None of the values below was calculated or measured; each is a machine-learned estimate of what the named method would yield. Some random noise has been added.

Note that the ML-r2SCAN meta-GGA solute segregation energy (energy with the dopant at its preferred interface site less that with it in the semiconductor) for an interstitial iron atom placed at the YC2 (relaxed from COD 1532420)-on-Si(110) interface (remark: an idealized interface) is -1.7 eV.
In the case of an interface between PtGe2 (CaCl2 type) and Si(110) containing a single molybdenum interstitial (remark: an idealized interface), the minimum segregation energy (interface minus semiconductor interior, at the most favourable site) from ML-r2SCAN meta-GGA is -2.1 eV.
System: a single phosphorus atom replacing Si at the plane of contact between HfSi2 and SiGe(001) (remark: an idealized interface); functional: ML-r2SCAN meta-GGA; best-site segregation energy: about -2.4 eV.
At the ML-r2SCAN meta-GGA level, the dopant segregation energy (best interface site relative to the semiconductor interior, negative if the interface is preferred) for the aluminum-on-Si substitution at the interface between ZrAg and Si(001) (remark: an idealized interface) is -1.6 eV.
Property: interfacial segregation energy; system: Ca on Si(111) with bismuth substituting for Si at the interface (remark: an idealized interface); ML-r2SCAN meta-GGA value: -1.1 eV.
For interstitial sulfur at the interface of amorphous Dy0.6Hf0.4O1.7 on SiGe3(001) (remark: an idealized interface; a learned potential made the glass), the ML-r2SCAN meta-GGA bulk-to-interface transfer energy (dopant energy at the best interface site minus that in the semiconductor) is -2.91 eV.
Next is an interface between Cu (fcc) and Si(110) containing substitutional indium (remark: an idealized interface), where ML-r2SCAN meta-GGA puts the segregation energy (energy change on moving the dopant from inside the semiconductor to its most stable interface site) at -0.9 eV.
The entry for TiSi2 on Ge(001) with a single scandium interstitial at the interface (remark: an idealized interface) records the ML-r2SCAN meta-GGA segregation energy as -2.1 eV.
In ML-r2SCAN meta-GGA, the interfacial dopant segregation energy associated with the PtGe2/Si(110) heterointerface hosting molybdenum at an interstitial site (remark: an idealized interface) is -2.1 eV.
With the ML-r2SCAN meta-GGA functional, the interface segregation energy (referenced to the dopant inside the semiconductor, negative if the best interface site attracts it) for interstitial gold at an interface site in the CaGe/Ge(110) stack (remark: an idealized interface) works out to -1.78 eV.
Within the ML-r2SCAN meta-GGA approximation, the dopant segregation energy for one carbon atom in an interstitial position at the boundary between Ge(001) and a film of NiAs2 (remark: an idealized interface) takes the value -1.81 eV.
ML-r2SCAN meta-GGA bulk-to-interface segregation energy for an interface between TaNi3 and Si(001) containing interstitial nitrogen (remark: an idealized interface): -1.85 eV.
